Estimated by a model fitted to DFT

ML-predicted r²SCAN+rVV10 run on P6_3mc MgTe(10-10) with an I4/mcm W2B(101) overlayer (remark: this method failed a lab check: work of separation) finished: work of separation per unit area = 1.5 J/m²
ML-predicted r²SCAN+rVV10 run on P4_2/nmc ZrO2(100) with a Pa-3 ZnSe2(110) overlayer finished: work of separation per unit area = 0.7 J/m²
ML-predicted r²SCAN+rVV10 run on Fm-3m NaCl(110) with a P6_3/mmc MoSe2(0001) overlayer finished: work of separation per unit area = 0.2 J/m²
ML-predicted r²SCAN+rVV10 run on Pmmn Cu3Sn(100) on Im-3m V(110) finished: work of separation per unit area = 4 J/m²
ML-predicted r²SCAN+rVV10 run on I4_1/amd BaCu2O2(001) with a Pca2_1 Bi2MoO6(110) overlayer finished: work of separation per unit area = 1.2 J/m²
ML-predicted r²SCAN+rVV10 run on Fm-3m Au(100) with an I4_1/amd WB(112) overlayer finished: work of separation per unit area = 2.7 J/m²
ML-predicted r²SCAN+rVV10 run on Pbam Bi2Al4O9(010) on Fm-3m Mg2Si(110) finished: work of separation per unit area = 0.7 J/m²
ML-predicted r²SCAN+rVV10 run on P-6m2 WC(10-10) on P63/mmc Sr(0001) finished: work of separation per unit area = 2.6 J/m²
ML-predicted r²SCAN+rVV10 run on Ag(001)/TiSi-terminated Ti5Si3(10−11) (Mn5Si3 type) (remark: this method has passed no lab check, and failed one on pairs that react) finished: interface separation energy = 2.3 J/m²
ML-predicted r²SCAN+rVV10 run on RuAl(110) on V-ended V2AlC(0001) (211 MAX structure) (remark: this method has passed no lab check, and failed one on pairs that react) finished: interface separation energy = 5.2 J/m²
ML-predicted r²SCAN+rVV10 run on Fm-3m Pt(100) on Immm Li2PdO2(011) (remark: this method failed a lab check: work of separation) finished: work of separation per unit area = 1.2 J/m²
ML-predicted r²SCAN+rVV10 run on Pm-3m RbCaF3(110) with a P6_3/mmc MoTe2(0001) overlayer finished: work of separation per unit area = 0.2 J/m²
ML-predicted r²SCAN+rVV10 run on Al3Sc(111)/MoSi2(101) (molybdenum disilicide type) (remark: this method has passed no lab check, and failed one on pairs that react) finished: interface separation energy = 2.8 J/m²
ML-predicted r²SCAN+rVV10 run on P63/mmc Zn(0001) on P-3m1 Ge2Sb2Te5(0001) (remark: this method failed a lab check: work of separation) finished: work of separation per unit area = 0.5 J/m²
ML-predicted r²SCAN+rVV10 run on F-43m GaAs(111)A with a Fm-3m PbS(111) overlayer finished: work of separation per unit area = 0.5 J/m²
ML-predicted r²SCAN+rVV10 run on Cmcm ScGe(111) with a R-3m Bi(01-12) overlayer finished: work of separation per unit area = 1 J/m²
ML-predicted r²SCAN+rVV10 run on I41/amd Zr9S2(001) on I41/amd MoB(001) finished: work of separation per unit area = 4.1 J/m²
ML-predicted r²SCAN+rVV10 run on P-3m1 ZrTe2(0001) with a R32 Ni3S2(10-11) overlayer finished: work of separation per unit area = 0.5 J/m²
ML-predicted r²SCAN+rVV10 run on P63/mmc Ho(0001) on P63mc MgTe(10-10) (remark: this method failed a lab check: work of separation) finished: work of separation per unit area = 1.2 J/m²
ML-predicted r²SCAN+rVV10 run on C2/m Nb6C5(021) with a P-3m1 Ag2F(01-11) overlayer finished: work of separation per unit area = 2.6 J/m²
ML-predicted r²SCAN+rVV10 run on Pm-3m TmTl(100) on P6/mmm ScB2(0001) finished: work of separation per unit area = 4.1 J/m²
ML-predicted r²SCAN+rVV10 run on I4/mcm RbN3(112) with an I4/m Nb5Se4(100) overlayer (remark: this method failed a lab check: work of separation) finished: work of separation per unit area = 0.3 J/m²
ML-predicted r²SCAN+rVV10 run on Y(0001)/MgWO4(010) (wolframite type) (remark: this method failed a lab check: a work of adhesion's change between two substrates) finished: interface separation energy = 2.3 J/m²
ML-predicted r²SCAN+rVV10 run on Sr(111)/Sc-terminated ScB2(11−21) (aluminium diboride type) (remark: this method has passed no lab check, and failed one on pairs that react) finished: interface separation energy = 1.1 J/m²
ML-predicted r²SCAN+rVV10 run on R-3m KLaS2(10-14) with a Fm-3m TaN(100) overlayer (remark: this method failed a lab check: work of separation) finished: work of separation per unit area = 0.8 J/m²
ML-predicted r²SCAN+rVV10 run on R-3m PdCoO2(01-12) on Pm-3m YbPd(110) finished: work of separation per unit area = 2.5 J/m²
ML-predicted r²SCAN+rVV10 run on Fm-3m SrTe(100) on P41212 TeO2(101) finished: work of separation per unit area = 0.8 J/m²
ML-predicted r²SCAN+rVV10 run on I4/mmm Ba2ZnN2(001) with an I4/mcm TiSb2(110) overlayer (remark: this method failed a lab check: work of separation) finished: work of separation per unit area = 1 J/m²
ML-predicted r²SCAN+rVV10 run on AgMg(110)/Si-terminated CoSi(111) (FeSi type) (remark: this method has passed no lab check, and failed one on pairs that react) finished: interface separation energy = 2.5 J/m²
ML-predicted r²SCAN+rVV10 run on P6_3/mmc Co(10-10) with an I4/mcm Cr5B3(112) overlayer finished: work of separation per unit area = 4.7 J/m²
ML-predicted r²SCAN+rVV10 run on Amm2 KNbO3(100) on P4/nmm PrOI(001) finished: work of separation per unit area = 0.2 J/m²
ML-predicted r²SCAN+rVV10 run on Immm Sr2PdO3(001) with a P6_3/mcm Zr5Al3C(0001) overlayer (remark: this method failed a lab check: work of separation) finished: work of separation per unit area = 1.8 J/m²